Estimates, from a fitted model

Columns: ML-estimated lattice parameter c [nm]; ML-estimated volume per atom [Å³]; ML-estimated shear modulus G [GPa]; ML-estimated Debye temperature [K]; ML-estimated point of fusion [K]
YbSi [P4/mmm] = 0.4541, 21.3, 44.7, 286, 1665
ZnSr2As2 [P6_3/mmc] = 0.949, 27.1, 29.3, 273, 1552
AgYSi2 [P4/nmm] = 0.892, 18.67, 54, 408, 1462
DyP2Ru2 [I4/mmm] = 0.959, 15.40, 98, 372, 2127
Na0.9Cs2K0.1H6N3 [P4_2/m] = 0.769, 14.97, 9.7, 223, 523
SrCdSi [P63mc] = 0.694, 25.7, 34.0, 283, 1278
ZrSi0.475Ge0.025As0.7Te0.8 [P4/nmm] = 1.348, 22.2, 38.2, 267, 1629
PdSnLu [P-62m] = 0.3966, 20.7, 49.5, 247, 1742
AuHCl [P4/nmm] = 0.724, 18.94, 6.0, 122, 369
Na7SbO6 [R3] = 1.030, 13.21, 35.0, 462, 1333
LaSbAsO [P4/nmm] = 1.082, 22.7, 31.2, 251, 1539
barium diboride [P6/mmm] = 0.553, 18.12, 49.4, 385, 1876
Al67Cu14.32W18.68 [I4/mmm] = 1.199, 15.17, 89, 474, 1554
TlKO2 [R-3m] = 1.954, 15.70, 35.7, 287, 1381
SbTeAs [P4/nmm] = 1.468, 28.2, 21.5, 199, 743
NiLu2BeS5 [I4/mcm] = 0.974, 18.30, 40.1, 301, 1615
Ni6Nb7 mu phase = 1.283, 14.34, 84, 385, 1701
Tm2HoBrO4 [P4/mmm] = 1.073, 16.19, 44.4, 310, 2289
LaOs2Ni2 [I4/mmm] = 1.000, 16.82, 53, 229, 1767
Na0.95Cs0.05MnCl3 [R-3] = 1.776, 24.0, 10.2, 224, 804
KCu2O2 [I4/mmm] = 1.040, 14.81, 20.8, 281, 1248
Cr0.17Ir0.83O2 [P4_2/mnm] = 0.4331, 10.49, 97, 457, 1737
Bi2K7CaB15O30 [R32] = 1.495, 13.91, 20.5, 343, 1134
Ba3Fe0.7Ir2Al0.3O8.5 [P6_3/mmc] = 1.831, 13.82, 45.2, 312, 1629
Cu2CaSb2 [I4/mmm] = 1.112, 21.4, 20.1, 230, 1192
YbH3S3 [P6_3/m] = 0.570, 15.44, 17.6, 270, 814
Hg6Al3LiH42S2O38 [R-3] = 0.995, 9.75, 11.5, 273, 530
Bi0.62Lu0.38VO4 [I4_1/amd] = 0.741, 13.74, 41.1, 333, 1552
NiMg [P4/mmm] = 0.501, 14.39, 40.2, 398, 1268
Hg2VTm [P4/mmm] = 0.557, 20.1, 36.8, 192, 1368
PdGaI4 [I-4] = 1.041, 36.4, 7.4, 120, 626
CuB0.87Pb0.13NbO [P4/nmm] = 1.019, 11.36, 83, 399, 1689